{"formula": "PtSc2S4", "sg": "C2/c", "case": "(001) surface, from the bulk band edges", "xc": "ML-r²SCAN+rVV10", "electron affinity (EA) [eV]": 4.89}
{"formula": "(110)-oriented Ba2CePdO6 surface", "sg": "Fm-3m", "case": "from the bulk band edges", "xc": "ML-HSE06", "electron affinity (EA) [eV]": 3.98}
{"formula": "Ca3Y2Cu2PtO10", "sg": "C2/m", "case": "(100) surface, from the bulk band edges", "xc": "ML-HSE06", "electron affinity (EA) [eV]": 2.11}
{"formula": "(001)-oriented Ag2InGaSe4 surface", "sg": "I-42m", "case": "from the bulk band edges", "xc": "ML-HSE06", "electron affinity (EA) [eV]": 4.54}
{"formula": "(100)-oriented Sn4Se3Te surface", "sg": "Pm", "case": "from the bulk band edges", "xc": "ML-HSE06", "electron affinity (EA) [eV]": 3.86}
{"formula": "(010)-oriented Ag2SiSe2S surface", "sg": "Cmc21", "case": "from the bulk band edges", "xc": "ML-r²SCAN+rVV10", "electron affinity (EA) [eV]": 4.47}
{"formula": "(11-20)-oriented Ga(NbO3)3 surface", "sg": "P63", "case": "from the bulk band edges", "xc": "ML-r²SCAN", "electron affinity (EA) [eV]": 4.83}
{"formula": "(102)-oriented RbSb2(PO4)(SeO4)2 surface", "sg": "P-1", "case": "from the bulk band edges", "xc": "ML-HSE06", "electron affinity (EA) [eV]": 2.74}